These calculated values have been blurred a little, so none is exact

1. monoclinic HfO2, Si substituting for Hf as a nearest neighbour of Ta occupying one Hf site: approximate HSE06 energy of the +2/+1 transition above the valence band top 0.78 eV